# Properties predicted by machine learning for possibly hypothetical materials (not simulated directly)

With ML-r2SCAN+rVV10, we obtain for the Fm-3m LaMg3 (110)/P2/c lutetium tantalate (010) interface a shortest distance across of 2.09 Å.
Calculations on the Fm-3m lanthanum monoselenide (100)/P63/mmc molybdenum ditelluride (0001) interface with ML-r2SCAN+rVV10 yield a shortest distance across of 3.26 Å.